# Predictions of a model fitted to DFT for materials that may not exist (not simulated directly)

SrTaF7 [P21/m] | ML-r²SCAN | hole effective mass 8.2 m_0
Na8GeTe6 [P1, #1] | ML-r2SCAN+rVV10 | hole effective mass 1.58 m_0
NaAlTe2O8 [P212121, #19] | ML-r²SCAN | hole effective mass 5.5 m_0
Ba3Ge10Pb5S18 [P-1, #2] | ML-r2SCAN+rVV10 | hole effective mass 1.30 m_0
ReRb2ClF5 [I4mm, #107] | ML-r²SCAN | hole effective mass 22.6 m_0
CaC2O4N5·2H2O [P1, #1] | ML-r2SCAN+rVV10 | hole effective mass 12.7 m_0
NiPd3O8 [C2/m] | ML-r²SCAN | hole effective mass 3.3 m_0
Sr2SeI2 [R-3m, #166] | ML-r2SCAN+rVV10 | hole effective mass 1.29 m_0
C5H9NO [P21/c, #14] | ML-r2SCAN+rVV10 | hole effective mass 7.2 m_0
BiCaKF6 [P-6, #174] | ML-r²SCAN | hole effective mass 5.4 m_0
Mn2SbAsS4Br2 [P1, #1] | ML-r2SCAN+rVV10 | hole effective mass 2.43 m_0
vacancy-ordered double perovskite TiRb2Br6 | ML-r2SCAN+rVV10 | hole effective mass 1.42 m_0
WMnCd2O6 [R3, #146] | ML-r2SCAN+U | hole effective mass 4.5 m_0
In3K2Cs6FrBr12 [P-1, #2] | ML-r2SCAN+rVV10 | hole effective mass 6.2 m_0
Sr2RbClO6 [Pnnm, #58] | ML-r²SCAN | hole effective mass 6.5 m_0
FeCuK2F7 [C2/c, #15] | ML-r2SCAN+U | hole effective mass 7.7 m_0